Machine-learning estimates, not calculations

Formula	Case	Theory	Migration barrier [eV]
3C-silicon carbide	Ti–vacancy pair moving on the Si sublattice, -2 charge state	ML-predicted hybrid DFT (HSE06)	4.07